# Approximate values from a learned model for real and hypothetical materials (not simulated directly)

ML-r2SCAN+rVV10 run on ScN (100) grown on Ag2GeS3 (100) finished: dipole-induced potential shift at the interface = -1.11 eV
ML-r2SCAN run on rhombohedral tungsten arsenide (W3As2) [R-3c] (remark: probably metallic, and in good metals electrons carry most of the heat) finished: minimum lattice thermal conductivity κ_min = 0.823 W/(m K)
ML-r2SCAN run on tetragonal yttrium palladium iridium germanide (Y2PdIr4Ge3) [P-4m2] finished: maximum integrated spin magnetization within an atomic sphere = 0.32 Bohr magnetons
ML-r2SCAN run on MgBiF5 [P21/c] finished: Debye temperature from the mean lattice vibrational frequency = 494 K
ML-r2SCAN run on cubic lanthanum platinum oxide (La2Pt2O7) [Fd-3m], at 300 K finished: median free path ℓ of the phonons that carry heat = 132 nm
ML-r2SCAN run on tetragonal intermetallic La6MgCu [I4/mmm] finished: mean imaginary part of the interband dielectric function from 800 to 2500 nm = 47.7
ML-r2SCAN run on orthorhombic vanadium tungsten phosphide (V2WP3) [Pmc2_1] finished: L* value = 76.1
ML-r2SCAN run on tetragonal rubidium sodium niobium oxide (RbNa2NbO4) [I-42m] finished: E(VB) − E(VB−1) = 0.005 eV